# A fitted model's guesses for possibly hypothetical materials (not first-principles results)

MgTe2AsSe in R-3, at 300 K / ML-r2SCAN+rVV10 / κ_L (isotopically pure): 2.5 W/m-K
Ba1 Cd1 K1 P1 Te1 in #36 / ML-r2SCAN / Tr(κ_L)/3 of the isotopically pure material at 300 K (BTE, r2SCAN functional): 1.3 W/m-K
Pt3 S8 Sn1 in #166, temperature: 300 / ML-r2SCAN / Tr(κ_L)/3 of the isotopically pure material at 300 K (BTE, r2SCAN functional): 31 W/m-K
Cu6 O4 Si3 Sr2 Te8 Zn1 in #2, calculated at 300 K / ML-r2SCAN / κ_L (isotopically pure): 0.6 W/m-K
Mn1 Na2 S4 Sn1 in #5, temperature: 300 / ML-r2SCAN / Tr(κ_L)/3 of the isotopically pure material at 300 K (BTE, r2SCAN functional): 1.3 W/m-K
Ag3 Nd1 Te3 in #148, calculated at 300 K / ML-r2SCAN / κ_L (isotopically pure): 0.5 W/m-K
Br1 I1 Rh2 Te2 in #8 / ML-r2SCAN / Tr(κ_L)/3 of the isotopically pure material at 300 K (BTE, r2SCAN functional): 7 W/m-K
Mg1 S4 Sb4 Zn3 in #2, temperature: 300 / ML-r2SCAN / Tr(κ_L)/3 of the isotopically pure material at 300 K (BTE, r2SCAN functional): 4 W/m-K
Al1 H2 Li4 O4 Y1 in #2, calculated at 300 K / ML-r2SCAN+rVV10 / κ_L (isotopically pure): 5 W/m-K
ordered Mg0.5Zn0.5O in #33, temperature: 300 / ML-r2SCAN / Tr(κ_L)/3 of the isotopically pure material at 300 K (BTE, r2SCAN functional): 28 W/m-K
O6 Pt1 Sb1 Ta1 in #102, calculated at 300 K / ML-r2SCAN / κ_L (isotopically pure): 15 W/m-K
Ge7 Hf24 O64 Zr1 in #111, temperature: 300 / ML-r2SCAN / Tr(κ_L)/3 of the isotopically pure material at 300 K (BTE, r2SCAN functional): 3.1 W/m-K